Estimates from a network trained on simulations for real and hypothetical materials (not calculations):

formula, theory, remark, elastic modulus (E) [GPa]
Sb56Te29Ge15 glass, ML-r2SCAN+rVV10, a learned potential made the glass, 29.2
Bi2O3-doped SiO2 glass (16.3 mol% Bi2O3), ML-r2SCAN+rVV10, a learned potential made the glass, 56
As39Se35S26 glass, ML-r2SCAN+rVV10, a learned potential made the glass, 14.5
amorphous Si66Ge28Al6 oxide, ML-r2SCAN+rVV10, a learned potential made the glass, 61
amorphous Cr65Mg35 oxide, ML-r2SCAN+rVV10, a learned potential made the glass, 60
amorphous Al53Si47 oxynitride with 22% N, ML-r2SCAN+rVV10, a learned potential made the glass, 141
Si0.81N0.03H0.16 glass (2.195 g/cc), ML-r2SCAN+rVV10, a learned potential made the glass, 96
amorphous Fe47P23Si16Al14 oxide, ML-r2SCAN+rVV10, a learned potential made the glass, 70
Te63Se26Ge11 glass, ML-r2SCAN+rVV10, a learned potential made the glass, 17.8
Si0.64Ba0.36O0.77N0.58 glass, ML-r2SCAN+rVV10, a learned potential made the glass, 77
"Al2O3-ZrO2-BaO glass (31.2 mol% ZrO2 and 27 mol% BaO, balance Al2O3)", ML-r2SCAN+rVV10, a learned potential made the glass, 96
amorphous Mg43Al40Ca12B5 oxide, ML-r2SCAN+rVV10, a learned potential made the glass, 114
Se49Ge31S12P8 glass, ML-r2SCAN+rVV10, a learned potential made the glass, 19.2
ZrO2/B2O3-doped SiO2 glass (15.9 mol% ZrO2 and 5.8 mol% B2O3), ML-r2SCAN+rVV10, a learned potential made the glass, 60
S39Ga28Ge24Si9 glass, ML-r2SCAN+rVV10, a learned potential made the glass, 63
amorphous B51H44Si5 at 1.876 g/cm³, ML-r2SCAN+rVV10, a learned potential made the glass, 141
SiO2-doped La2O3 glass (11.3 mol% SiO2), ML-r2SCAN+rVV10, a learned potential made the glass, 77
Si0.53C0.07N0.25H0.15 glass (2.020 g/cc), ML-r2SCAN+rVV10, a learned potential made the glass, 94
"SiO2-Na2O-ZrO2 glass (13.5 mol% ZrO2 and 12.4 mol% Na2O, balance SiO2)", ML-r2SCAN+rVV10, a learned potential made the glass, 61
Ga0.57B0.43O1.5 glass, ML-r2SCAN+rVV10, a learned potential made the glass, 80
"SnO2-Al2O3-ZnO-Ga2O3 glass (29.9 mol% ZnO, 16.8 mol% Al2O3 and 3 mol% Ga2O3, balance SnO2)", ML-r2SCAN+rVV10, a learned potential made the glass, 129
"Ta2O5-Ga2O3-GeO2-ZrO2 glass (27 mol% GeO2, 23 mol% Ga2O3 and 14.3 mol% ZrO2, balance Ta2O5)", ML-r2SCAN+rVV10, a learned potential made the glass, 88
Al0.76Ga0.24O1.5 glass, ML-r2SCAN+rVV10, a learned potential made the glass, 151
Zn0.82Sn0.18O1.18 glass, ML-r2SCAN+rVV10, a learned potential made the glass, 101
W59Se36Si5 glass, ML-r2SCAN+rVV10, a learned potential made the glass, 92
glassy Fe73B17Ta10, ML-DFT-r2SCAN, a learned potential made the glass; the modulus is about 15% above a fully relaxed glass's, 168
glassy Ni83Hf17, ML-DFT-r2SCAN, a learned potential made the glass; the modulus is about 15% above a fully relaxed glass's, 126
Si0.77Y0.14B0.09O1.37N0.34 glass, ML-r2SCAN+rVV10, a learned potential made the glass, 91
Lu0.55La0.45O0.72N0.52 glass, ML-r2SCAN+rVV10, a learned potential made the glass, 86
amorphous B69Si31 at 1.868 g/cm³, ML-r2SCAN+rVV10, a learned potential made the glass, 122
Ta2O5/Nb2O5-doped TiO2 glass (11.2 mol% Ta2O5 and 6.5 mol% Nb2O5), ML-r2SCAN+rVV10, a learned potential made the glass, 109
amorphous Fe80P20, ML-DFT-r2SCAN, a learned potential made the glass; the modulus is about 15% above a fully relaxed glass's, 148